{"formula": "Al₀.₁₈₇₅Ga₀.₈₁₂₅N–In₀.₁₈₇₅Ga₀.₈₁₂₅N heterointerface grown on AlN(0001)", "xc": "ML-HSE06 + SOC", "remark": "this method failed a lab check", "conduction band offset ΔEc (positive if lower in Al₀.₁₈₇₅Ga₀.₈₁₂₅N) [eV]": -0.81}
{"formula": "germanium–In₀.₃₇₅Ga₀.₆₂₅P heterointerface grown on ZnS(110)", "xc": "ML-HSE06 + SOC", "remark": "this method failed a lab check", "conduction band offset ΔEc (positive if lower in Ge) [eV]": 0.21}
{"formula": "In₀.₁₈₇₅Ga₀.₈₁₂₅As–Al₀.₁₈₇₅Ga₀.₈₁₂₅P heterointerface grown on GaSb(001)", "xc": "ML-HSE06 + SOC", "remark": "this method failed a lab check", "conduction band offset ΔEc (positive if lower in In₀.₁₈₇₅Ga₀.₈₁₂₅As) [eV]": 0.27}
{"formula": "gallium antimonide–In₀.₅Ga₀.₅P₀.₇₅Sb₀.₂₅ heterointerface grown on InP(001)", "xc": "ML-HSE06 + SOC", "remark": "this method failed a lab check", "conduction band offset ΔEc (positive if lower in GaSb) [eV]": -0.40}
{"formula": "In0.0625Ga0.9375As0.625Sb0.375/GaAs on GaAs(110)", "xc": "ML-HSE06 + SOC", "remark": "this method failed a lab check", "conduction band offset ΔEc (positive if lower in In₀.₀₆₂₅Ga₀.₉₃₇₅As₀.₆₂₅Sb₀.₃₇₅) [eV]": -0.03}
{"formula": "In₀.₆₈₇₅Al₀.₃₁₂₅As₀.₅P₀.₅–Al₀.₇₅Ga₀.₂₅As₀.₅Sb₀.₅ heterointerface grown on Zn₀.₂₅Cd₀.₇₅Se(001)", "xc": "ML-HSE06 + SOC", "remark": "this method failed a lab check", "conduction band offset ΔEc (positive if lower in In₀.₆₈₇₅Al₀.₃₁₂₅As₀.₅P₀.₅) [eV]": 0.55}
{"formula": "In₀.₉₃₇₅Al₀.₀₆₂₅As–gallium antimonide heterointerface grown on GaAs(001)", "xc": "ML-HSE06 + SOC", "remark": "this method failed a lab check", "conduction band offset ΔEc (positive if lower in In₀.₉₃₇₅Al₀.₀₆₂₅As) [eV]": 0.69}
{"formula": "In₀.₁₂₅Ga₀.₈₇₅As–AlAs₀.₁₂₅Sb₀.₈₇₅ heterointerface grown on GaSb(001)", "xc": "ML-HSE06 + SOC", "remark": "this method failed a lab check", "conduction band offset ΔEc (positive if lower in In₀.₁₂₅Ga₀.₈₇₅As) [eV]": 1.23}
{"formula": "Si0.21875Ge0.78125/GaAs on Si0.25Ge0.75(001)", "xc": "ML-HSE06 + SOC", "remark": "this method failed a lab check", "conduction band offset ΔEc (positive if lower in Si₀.₂₁₈₇₅Ge₀.₇₈₁₂₅) [eV]": -0.04}
{"formula": "MgS₀.₁₈₇₅Se₀.₈₁₂₅–In₀.₂₅Al₀.₇₅As₀.₁₈₇₅Sb₀.₈₁₂₅ heterointerface grown on Al₀.₅Ga₀.₅Sb(001)", "xc": "ML-HSE06 + SOC", "remark": "this method failed a lab check", "conduction band offset ΔEc (positive if lower in MgS₀.₁₈₇₅Se₀.₈₁₂₅) [eV]": 0.25}
{"formula": "Al0.875Ga0.125As/ZnSe0.75Te0.25 on GaAs(001)", "xc": "ML-HSE06 + SOC", "remark": "this method failed a lab check", "conduction band offset ΔEc (positive if lower in Al₀.₈₇₅Ga₀.₁₂₅As) [eV]": -0.11}
{"formula": "Al₀.₂₅Ga₀.₇₅As–In₀.₁₂₅Al₀.₈₇₅As₀.₁₂₅P₀.₀₆₂₅Sb₀.₈₁₂₅ heterointerface grown on InP(001)", "xc": "ML-HSE06 + SOC", "remark": "this method failed a lab check", "conduction band offset ΔEc (positive if lower in Al₀.₂₅Ga₀.₇₅As) [eV]": 0.44}
{"formula": "Zn₀.₂₅Mg₀.₇₅S₀.₁₈₇₅Se₀.₈₁₂₅–indium arsenide heterointerface grown on GaSb(110)", "xc": "ML-HSE06 + SOC", "remark": "this method failed a lab check", "conduction band offset ΔEc (positive if lower in Zn₀.₂₅Mg₀.₇₅S₀.₁₈₇₅Se₀.₈₁₂₅) [eV]": -0.96}
{"formula": "Al₀.₂₅Ga₀.₇₅As₀.₃₇₅Sb₀.₆₂₅–AlAs₀.₄₃₇₅P₀.₅₆₂₅ heterointerface grown on GaAs(001)", "xc": "ML-HSE06 + SOC", "remark": "this method failed a lab check", "conduction band offset ΔEc (positive if lower in Al₀.₂₅Ga₀.₇₅As₀.₃₇₅Sb₀.₆₂₅) [eV]": -0.44}
{"formula": "Zn0.25Cd0.75Se/In0.5Ga0.5As on InP(001)", "xc": "ML-HSE06 + SOC", "remark": "this method failed a lab check", "conduction band offset ΔEc (positive if lower in Zn₀.₂₅Cd₀.₇₅Se) [eV]": -0.08}
{"formula": "Zn₀.₅Cd₀.₅Se–InAs₀.₄₃₇₅P₀.₅₆₂₅ heterointerface grown on InP(001)", "xc": "ML-HSE06 + SOC", "remark": "this method failed a lab check", "conduction band offset ΔEc (positive if lower in Zn₀.₅Cd₀.₅Se) [eV]": -0.18}
{"formula": "In₀.₈₁₂₅Al₀.₁₈₇₅As₀.₄₃₇₅P₀.₅₆₂₅–AlAs₀.₅Sb₀.₅ heterointerface grown on GaSb(001)", "xc": "ML-HSE06 + SOC", "remark": "this method failed a lab check", "conduction band offset ΔEc (positive if lower in In₀.₈₁₂₅Al₀.₁₈₇₅As₀.₄₃₇₅P₀.₅₆₂₅) [eV]": 0.58}
{"formula": "In₀.₁₂₅Ga₀.₈₇₅As₀.₆₈₇₅Sb₀.₃₁₂₅–Al₀.₇₅Ga₀.₂₅As₀.₉₃₇₅Sb₀.₀₆₂₅ heterointerface grown on In₀.₈₇₅Al₀.₁₂₅P(110)", "xc": "ML-HSE06 + SOC", "remark": "this method failed a lab check", "conduction band offset ΔEc (positive if lower in In₀.₁₂₅Ga₀.₈₇₅As₀.₆₈₇₅Sb₀.₃₁₂₅) [eV]": 0.48}
{"formula": "gallium arsenide–Al₀.₁₈₇₅Ga₀.₈₁₂₅Sb heterointerface grown on GaSb(001)", "xc": "ML-HSE06 + SOC", "remark": "this method failed a lab check", "conduction band offset ΔEc (positive if lower in GaAs) [eV]": 0.89}
{"formula": "InAs0.6875P0.3125/AlAs0.125Sb0.875 on InP(001)", "xc": "ML-HSE06 + SOC", "remark": "this method failed a lab check", "conduction band offset ΔEc (positive if lower in InAs₀.₆₈₇₅P₀.₃₁₂₅) [eV]": 0.92}
{"formula": "Al₀.₈₇₅Ga₀.₁₂₅As–In₀.₂₅Al₀.₅Ga₀.₂₅P heterointerface grown on ZnSe₀.₅₆₂₅Te₀.₄₃₇₅(110)", "xc": "ML-HSE06 + SOC", "remark": "this method failed a lab check", "conduction band offset ΔEc (positive if lower in Al₀.₈₇₅Ga₀.₁₂₅As) [eV]": -0.21}
{"formula": "cadmium selenide–In₀.₅Al₀.₅As heterointerface grown on InP(001)", "xc": "ML-HSE06 + SOC", "remark": "this method failed a lab check", "conduction band offset ΔEc (positive if lower in CdSe) [eV]": 0.64}
{"formula": "In₀.₃₁₂₅Ga₀.₆₈₇₅P–aluminum phosphide heterointerface grown on GaAs₀.₆₂₅P₀.₃₇₅(110)", "xc": "ML-HSE06 + SOC", "remark": "this method failed a lab check", "conduction band offset ΔEc (positive if lower in In₀.₃₁₂₅Ga₀.₆₈₇₅P) [eV]": -0.49}
{"formula": "In0.5Ga0.5P/Al0.8125Ga0.1875As0.5625P0.4375 on GaAs(110)", "xc": "ML-HSE06 + SOC", "remark": "this method failed a lab check", "conduction band offset ΔEc (positive if lower in In₀.₅Ga₀.₅P) [eV]": -0.07}